Machine-learning estimates, not calculations

With surrogate HSE06, we obtain for an indium atom occupying a hafnium site next to phosphorus replacing an oxygen atom in monoclinic HfO2 a binding energy in the neutral charge state of 2.77 eV. Calculations on substitutional In on the C site with Ti substituting for Si as its nearest neighbour in 4H-SiC with ML-HSE06 yield an energy lowering upon pairing, In_C(-1) + Ti_Si(0) → In_C–Ti_Si(-1) of 0.56 eV.